Crystal  Space group  Functional  Effective mass of holes [m_0]
Fe4Mo3O14  P42/mcm  ML-r2SCAN+U  10
Hf2N2S  No. 71  ML-r2SCAN  0.6